Surrogate-model predictions

Crystal & Functional & Work of separation (WoS) [J m⁻²] \\
\hline
Cu$_{2}$SnTe$_{3}$(010)/MgPd(100) interface & surrogate r²SCAN+rVV10 & 1.71 \\